# Neural-network predictions for known or invented materials

[ML-r2SCAN] Na2BeGeO4 (P3m1): estimated least direct gap = 4.2 eV
[ML-HSE06] Ca6HoSc(BO3)6 (R-3): electronic polarisability = 35 Å³ per formula unit
[ML-r²SCAN+rVV10] Ba4Al6Sn2Hg3Te20 (Pm): estimated least direct gap slope with log volume = 0.8 eV
[ML-r2SCAN] Y10Hf2Ti3N10 (C2): states at Fermi level = 0.39 per eV per atom